Rough figures, taken from calculations and perturbed at random.

The approximate HSE06 result for the migration barrier (in all three dimensions) of sodium hopping between interstitial positions in ZnTe (q=+1) is about 0.97 eV.
Within the approximate HSE06 approximation, the migration barrier (along [0 0 1]) for nickel hopping between interstitial positions in zircon-type ZrSiO4 (I41/amd, q=+2, unpaired electrons: 2) takes the value about 0.87 eV.
The approximate HSE06 prediction for the migration barrier (in all three dimensions) of zirconium hopping between interstitial positions in CdTe (q=+4) is about 1.49 eV.
Estimated migration barrier (along [1 0 0]) for cobalt hopping between interstitial positions in ordered ferroelectric Hf0.5Zr0.5O2 (Pc, q=+3) (remark: At the highest saddle the closed shell isn't the lowest electronic state; If the spin changes on the way, to 2 unpaired electrons, the barrier in r2SCAN in the smaller cell could be as low as 3.18 eV; If the spin changes on the way, to 4 unpaired electrons, the barrier in r2SCAN could be as low as 2.86 eV; If the spin changes on the way, to 4 unpaired electrons, the barrier in HSE06 could be as low as 2.88 eV) (approximate r²SCAN): 3.30 eV.
The table lists the approximate r²SCAN migration barrier (in all three dimensions) for zirconium hopping between interstitial positions in Ge (q=+2, unpaired electrons: 2) as about 1.03 eV.
For the migration barrier (in all three dimensions) of vacancy-mediated carbon diffusion on the oxygen sublattice in rutile GeO2 (P42/mnm, q=0, unpaired electrons: 2) (remark: In HSE06 the form with 0 unpaired electrons is 0.08 eV lower, and its own barrier is 2.84 eV), approximate r²SCAN yields about 2.6 eV.
The approximate HSE06 result for the migration barrier (along [0 0 1]) of fluorine hopping between interstitial positions in zircon-type ZrSiO4 (I41/amd, q=-1) is about 0.05 eV.
Method: approximate r²SCAN; property: migration barrier (within the (0 0 1) plane); structure: Pt migration by the interstitial mechanism in SnO (P4/nmm, tetragonal, charge 0); value: about 0.58 eV.
We consider tantalum hopping between interstitial positions in ordered zincblende Si0.5Ge0.5 (F-43m, q=0, unpaired electrons: 1) (remark: If the spin changes on the way, to 3 unpaired electrons, the barrier in r2SCAN could be as low as 2.05 eV; If the spin changes on the way, to 3 unpaired electrons, the barrier in HSE06 could be as low as 2.01 eV), for which the approximate r²SCAN migration barrier (in all three dimensions) is about 2.44 eV.
Note on tungsten hopping between interstitial positions in garnet Y3Al5O12 (Ia-3d, q=+2, unpaired electrons: 2): migration barrier (in all three dimensions) with approximate r²SCAN is 1.1 eV.
With exchange and correlation described by approximate r²SCAN, the migration barrier (within the (0 0 1) plane) for platinum hopping between interstitial positions in bulk 2H-WSe2 (P63/mmc, q=0) is about 1.04 eV.
Checked the approximate HSE06 migration barrier (in all three dimensions) for oxygen hopping between interstitial positions in zincblende BN (F-43m, q=0) and got about 2.5 eV.
